Crystal & Method & Remark & Schottky barrier height for electrons [eV] \\
\hline
cubic Au(100)/cubic K2PtCl6(100) interface & ML-r²SCAN+rVV10 with HSE06 band edges & this method failed a lab check & 0.75 \\
tetragonal NbAs(101)/orthorhombic SnS(100) interface & ML-r²SCAN+rVV10 with HSE06 band edges & this method failed a lab check & 0.37 \\
P4/mmm CoPt(001) on P-4m2 AlInP2(112) [zincblende (110)] & ML-r²SCAN+rVV10 with HSE06 band edges & this method failed a lab check & 0.96 \\
cubic SrHg(100)/tetragonal CuAlTe2(001) interface & ML-r²SCAN+rVV10 with HSE06 band edges & this method failed a lab check & 1.24 \\
Fd-3m MgCu2(110) on F-43m BAs(100) & ML-r²SCAN+rVV10 with HSE06 band edges & this method failed a lab check & 1.39 \\
cubic PrMg(100)/cubic La2Zr2O7(110) interface & ML-r²SCAN+rVV10 with HSE06 band edges & this method failed a lab check; 4f levels left out & 1.01 \\
Im-3m Ta(110) on Cmcm DyCl3(010), fit 2 & ML-r²SCAN+rVV10 with HSE06 band edges & this method failed a lab check; 4f levels left out & 0.31 \\
TiSi2(010) [Cmcm]/orthorhombic ThS2(100) interface & ML-r²SCAN+rVV10 with HSE06 band edges & this method failed a lab check & -0.09 \\